a-Mg–Si–O–N (28.2 at.% Mg, 17.3 at.% Si, 38.2 at.% O and 16.4 at.% N) by ML-r2SCAN+rVV10 (remark: a learned potential made the glass) → Young's modulus 134 GPa
Nb₆Mo₃TcCu₂(001) slab (space group P4₂/mmc) by ML-r²SCAN → work function 4.19 eV
Zr₂Cr₄Sn₅ (space group Ibam), neutral Sn monovacancy (VSn), in the tin-rich limit by ML-r²SCAN → formation energy 1.34 eV
Li6Y8ZrAg2RuSe17 (space group P-1) by ML-r²SCAN → shear modulus 30.4 GPa
Ca₂YBiO₆ (space group R-3) by ML-HSE → electronic permittivity 3.85
Ca₄Au₃Zn (space group Pmm2) by ML-r²SCAN → bulk modulus 46.8 GPa
Y4ScTiZn4Cr2Pd4 (space group C2) by ML-r²SCAN → plasma frequency 2.16 eV
Ni₃Al₃Si₄ (space group Im-3m) by ML-r²SCAN → estimated band gap 0.00 eV
β-AlIn0.5Ga0.5O3/β-Al0.5In0.5GaO3 on β-Al0.5Ga1.5O3(001) by an ML model of a dielectric-dependent hybrid + spin-orbit coupling (remark: this method failed a lab check) → electron barrier from the first layer into the second -0.16 eV
ThFe₂Al₉ (space group P6/mmm) by ML-r²SCAN → plasma frequency 2.38 eV
Mn3Co6B16Mo3 (space group R3m) by ML-r²SCAN → plasma frequency 2.12 eV
La(111) on BN(110) (zinc blende structure) by ML-r2SCAN+rVV10 with HSE06 band edges → electron barrier 2.70 eV